Rough figures, taken from calculations and perturbed at random

crystal, symmetry, case, theory, remark, result
monoclinic hafnium oxide, -, In on the Hf site adjacent to In on the Hf site (In_Hf–In_Hf), approximate DFT-HSE06, -, pair binding energy (energy cost of separating the pair) for neutral pair from neutral constituents 1.07 eV
2H-tungsten diselenide, -, Se vacancy defect adjacent to N on the Se site (Vac_Se–N_Se), approximate DFT-HSE06, -, pair binding energy (energy cost of separating the pair) for neutral pair from neutral constituents 0.75 eV
bixbyite indium oxide, -, Sn on the In site adjacent to Si on the In site (Sn_In–Si_In), approximate DFT-HSE06, -, pair binding energy (energy cost of separating the pair) for neutral pair from neutral constituents -1.02 eV
CuAu-I ordered In0.5Ga0.5As, -, "As vacancy defect adjacent to Zn on the Ga site (Vac_As–Zn_Ga), chemically ordered alloy", approximate DFT-HSE06, -, pair binding energy (energy cost of separating the pair) for Fermi level at the valence band maximum 0.99 eV
α-calcium fluoride, -, O on the F site adjacent to La on the Ca site (O_F–La_Ca), approximate DFT-HSE06, -, pair binding energy (energy cost of separating the pair) for (La_Ca-O_F)^0 formed from La_Ca^+ + O_F^- 1.08 eV
zincblende gallium arsenide, -, interstitial H adjacent to Se on the As site (H_i–Se_As), approximate DFT-HSE06, -, pair binding energy (energy cost of separating the pair) for (Se_As-H_i)^0 formed from Se_As^+ + H_i^- 0.95 eV
cubic BAs, F-43m, Si on As's site next to a vacancy of As, approximate DFT-HSE06, Si_As–v_As(-2) can rearrange into a lower defect; v_As(-1) can rearrange into a lower defect, pair binding energy (energy cost of separating the pair) for (Si_As-Vac_As)^2- formed from Si_As^- + Vac_As^- -0.36 eV
c-silicon, -, interstitial Cu adjacent to substitutional Sn (Cu_i–Sn_Si), approximate DFT-HSE06, -, pair binding energy (energy cost of separating the pair) for (Sn_Si-Cu_i)^0 formed from Sn_Si^0 + Cu_i^0 -0.22 eV
4H-silicon carbide, -, interstitial O adjacent to P on the Si site (O_i–P_Si), approximate DFT-HSE06, -, pair binding energy (energy cost of separating the pair) for Fermi level in the middle of the gap 0.16 eV
wurtzite GaN, P63mc, Cd on Ga's site next to Fe on Ga's site, approximate DFT-HSE06, -, pair binding energy (energy cost of separating the pair) for (Cd_Ga-Fe_Ga)^- formed from Cd_Ga^- + Fe_Ga^0 0.19 eV
sapphire (alumina), -, Zn on the Al site adjacent to Cl on the O site (Zn_Al–Cl_O), approximate DFT-HSE06, -, pair binding energy (energy cost of separating the pair) for (Cl_O-Zn_Al)^2+ formed from Cl_O^+ + Zn_Al^+ 0.51 eV
zincblende gallium phosphide, F-43m, S on the P site adjacent to N on the P site (S_P–N_P), approximate DFT-HSE06, -, pair binding energy (energy cost of separating the pair) for (N_P-S_P)^+ formed from N_P^0 + S_P^+ 0 eV
tetragonal strontium titanate, I4/mcm, O vacancy defect adjacent to Na on the Sr site (Vac_O–Na_Sr), approximate DFT-HSE06, "sensitive to the host's soft mode; the perfect host can distort, which the reference lacks", pair binding energy (energy cost of separating the pair) for Fermi level at the conduction band minimum -0.36 eV
InGaZnO4 (IGZO), P2/m, "In vacancy defect adjacent to Sn on the Ga site (Vac_In–Sn_Ga), chemically ordered alloy", approximate DFT-HSE06, Sn_Ga–v_In(+2) can rearrange into a lower defect; the host may rearrange around Sn_Ga–v_In(+2); a lower state of Sn_Ga–v_In(+2) may be missing; Sn_Ga–v_In can rearrange into a lower defect; the host may rearrange around v_In(0), pair binding energy (energy cost of separating the pair) for (Sn_Ga-Vac_In)^2+ formed from Sn_Ga^+ + Vac_In^0 + h⁺ 1.11 eV
m-zirconia, -, Y on the Zr site adjacent to Sc on the Zr site (Y_Zr–Sc_Zr), approximate DFT-HSE06, -, pair binding energy (energy cost of separating the pair) for (Sc_Zr-Y_Zr)^2- formed from Sc_Zr^- + Y_Zr^- -0.17 eV
rutile tin dioxide, P42/mnm, N on the O site adjacent to F on the O site (N_O–F_O), approximate DFT-HSE06, -, pair binding energy (energy cost of separating the pair) for neutral pair from neutral constituents 1.36 eV
h-boron nitride, -, N vacancy defect adjacent to Si on the B site (Vac_N–Si_B), approximate DFT-HSE06, -, pair binding energy (energy cost of separating the pair) for (Si_B-Vac_N)^+ formed from Si_B^+ + Vac_N^0 2.9 eV
diamond (carbon), -, interstitial H adjacent to substitutional S (H_i–S_C), approximate DFT-HSE06, -, pair binding energy (energy cost of separating the pair) for (S_C-H_i)^- formed from S_C^0 + H_i^- 1.44 eV
zinc-blende SiGe, F-43m, "P on Si's site next to a vacancy of Si, an ordered alloy", approximate DFT-HSE06, P_Si–v_Si(-3) can rearrange into a lower defect; P_Si–v_Si can rearrange into a lower defect; P_Si(+1) can rearrange into a lower defect, pair binding energy (energy cost of separating the pair) for (P_Si-Vac_Si)^3- formed from P_Si^+ + Vac_Si^3- + e⁻ 1.6 eV
hexagonal lanthanum oxide, P-3m1, Hf on the La site adjacent to F on the O site (Hf_La–F_O), approximate DFT-HSE06, -, pair binding energy (energy cost of separating the pair) for Fermi level at the conduction band minimum 0.41 eV
quartz (silica), P3221, N on the O site adjacent to Hf on the Si site (N_O–Hf_Si), approximate DFT-HSE06, -, pair binding energy (energy cost of separating the pair) for Fermi level in the middle of the gap -0.06 eV
hafnon (hafnium silicate), -, interstitial H adjacent to Y on the Hf site (H_i–Y_Hf), approximate DFT-HSE06, -, pair binding energy (energy cost of separating the pair) for (Y_Hf-H_i)^2- formed from Y_Hf^- + H_i^- -0.38 eV
beta-silicon nitride, P63/m, Si-on-N antisite defect adjacent to Ge on the Si site (Si_N–Ge_Si), approximate DFT-HSE06, Ge_Si–Si_N can rearrange into a lower defect, pair binding energy (energy cost of separating the pair) for (Ge_Si-Si_N)^- formed from Ge_Si^0 + Si_N^- 2.46 eV
MgO (magnesium oxide), Fm-3m, Na on the Mg site adjacent to F on the O site (Na_Mg–F_O), approximate DFT-HSE06, -, pair binding energy (energy cost of separating the pair) for (F_O-Na_Mg)^0 formed from F_O^+ + Na_Mg^- 1.02 eV
cubic yttrium oxide, -, Si on the Y site adjacent to N on the O site (Si_Y–N_O), approximate DFT-HSE06, N_O–Si_Y(+5) has rearranged away from the named sites; N_O–Si_Y(+5) may not be converged, pair binding energy (energy cost of separating the pair) for (N_O-Si_Y)^5+ formed from N_O^4+ + Si_Y^+ 1.08 eV
zincblende aluminum arsenide, F-43m, Te on the As site adjacent to Te on the As site (Te_As–Te_As), approximate DFT-HSE06, the host may rearrange around Te_As–Te_As(0), pair binding energy (energy cost of separating the pair) for neutral pair from neutral constituents 0.16 eV
zincblende zinc selenide, -, Se vacancy defect adjacent to Al on the Zn site (Vac_Se–Al_Zn), approximate DFT-HSE06, -, pair binding energy (energy cost of separating the pair) for (Al_Zn-Vac_Se)^3+ formed from Al_Zn^+ + Vac_Se^2+ -1.77 eV
zinc-blende CdTe, F-43m, P on Te's site next to a vacancy of Cd, approximate DFT-HSE06, the host may rearrange around P_Te–v_Cd(0); P_Te–v_Cd can rearrange into a lower defect, pair binding energy (energy cost of separating the pair) for neutral pair from neutral constituents 0.47 eV
w-aluminum nitride, -, Hf on the Al site adjacent to B on the Al site (Hf_Al–B_Al), approximate DFT-HSE06, -, pair binding energy (energy cost of separating the pair) for (B_Al-Hf_Al)^- formed from B_Al^0 + Hf_Al^- 1.04 eV
2H-tungsten disulfide, -, W vacancy defect adjacent to C on the S site (Vac_W–C_S), approximate DFT-HSE06, -, pair binding energy (energy cost of separating the pair) for Fermi level in the middle of the gap 1.39 eV
zincblende indium phosphide, F-43m, Se on the P site adjacent to O on the P site (Se_P–O_P), approximate DFT-HSE06, -, pair binding energy (energy cost of separating the pair) for Fermi level at the valence band maximum -0.2 eV
cuprite cuprous oxide, -, Na on the Cu site adjacent to Mg on the Cu site (Na_Cu–Mg_Cu), approximate DFT-HSE06, the host may rearrange around Mg_Cu–Na_Cu(-1); the host may rearrange around Mg_Cu(-1), pair binding energy (energy cost of separating the pair) for (Mg_Cu-Na_Cu)^- formed from Mg_Cu^- + Na_Cu^0 0.55 eV